# ML estimates for known or invented materials (not calculations)

K10Mg3Sc2Sn5 [P63/m]
functional: ML-r2SCAN
plasma energy ħω_p: 0.77 eV

Al–Si–Y–O–N glass (19.6 at.% Al, 16.4 at.% Si, 3.1 at.% Y, 48.7 at.% O and 12.2 at.% N)
functional: an ML model of a learned potential
mass density ρ$_{m}$: 2.98 g/cm^3

Ga3N2O2F11 [P-1]
functional: ML-r²SCAN+rVV10
predicted energy gap: 3.29 eV

HfAl$_{2}$(001) surface [I4$_{1}$/amd]
functional: an ML model of the study of adsorption in HSE06 (starting from r²SCAN's structures)
E$_{ad}$ of N using HSE06: -1.60 eV

Ti$_{2}$Mo$_{3}$Ge$_{5}$ [Ibam]
functional: ML-r2SCAN
B$_{0}$: 176 GPa

Y7Ga2Se2 [Imm2]
functional: ML-r2SCAN
B$_{0}$: 62 GPa

C$_{6}$H$_{13}$N$_{3}$O$_{9}$S$_{2}$ [P-1]
functional: ML-r²SCAN+rVV10
predicted energy gap: 4.12 eV

In$_{7}$Ge$_{6}$C$_{2}$ [P-3]
functional: ML-PBEsol
resistivity ρ at 300 K: 49 μΩ·cm